Neural-network predictions for possibly hypothetical materials

K3UFeBr2Cl12 (space group P-42m) by ML-r²SCAN+U shifted to the HSE06 gap → birefringence in the long-wavelength limit 0.134
barium tin sulfide Ba3Sn2S7 (space group #55) by ML-r²SCAN shifted to the HSE06 gap → birefringence in the long-wavelength limit 0.059
cesium potassium platinum selenide CsKPtSe2 (space group #9) by ML-r²SCAN+rVV10 shifted to the HSE06 gap → birefringence in the long-wavelength limit 0.57
cesium potassium sodium bromide Cs4K3NaBr8 (space group #166) by ML-r²SCAN+rVV10 shifted to the HSE06 gap → birefringence in the long-wavelength limit 0.0028